Surrogate-model predictions

Compound & Space group & Case & Functional & Result \\
\hline
3C-SiC & - & Si-site Cd with an adjacent Si vacancy with charge 0 & surrogate HSE06 & long-range migration barrier 5.42 eV \\
monoclinic HfO2 & P21/c & nearest-neighbor pair of tungsten on the hafnium site and a tungsten atom occupying a hafnium site & ML-HSE06 & binding energy associated with W_Hf(-1) + W_Hf(0) → W_Hf–W_Hf(-1) 0.29 eV \\